Q: What does ML-DFT (r2SCAN) give for Sc3Pt4Sn4 in Immm?
A: The optical reflectivity R at 450 nm is 50 %.

Task: estimate the ML-DFT (r2SCAN) result for Cu5SiSe4 in I4/m.
Answer: optical reflectivity R at 450 nm 35 %

Q: What does ML-DFT (r2SCAN) give for InSbAu6O in P1?
A: The optical reflectivity R at 450 nm is 54 %.

Task: estimate the ML-DFT (r2SCAN) result for HoRu2SiC in Cmcm.
Answer: optical reflectivity R at 450 nm 47 %

Q: What does ML-DFT (r2SCAN) give for Ce3Mg3Ti5Ga9Rh4 in Immm?
A: The optical reflectivity R at 450 nm is 50 %.

Q: What does ML-DFT (r2SCAN) give for Mg6AgSn in P-6m2?
A: The optical reflectivity R at 450 nm is 80 %.

Q: What does ML-r2SCAN+rVV10 give for W3O2Te2 in C2/m?
A: The optical reflectivity R at 450 nm is 41 %.

Task: estimate the ML-DFT (r2SCAN) result for MnPt3Al2 in Cmmm.
Answer: optical reflectivity R at 450 nm 51 %

Task: estimate the ML-DFT (r2SCAN) result for Zn12Ni5La in Immm.
Answer: optical reflectivity R at 450 nm 56 %

Q: What does ML-DFT (r2SCAN) give for Sr6Al7Ge14Pd12Pt in Cm?
A: The optical reflectivity R at 450 nm is 46 %.

Task: estimate the ML-DFT (r2SCAN) result for Ba2Cu3 in Cmce.
Answer: optical reflectivity R at 450 nm 47 %

Q: What does ML-DFT (r2SCAN) give for PtBe5 in F-43m?
A: The optical reflectivity R at 450 nm is 45 %.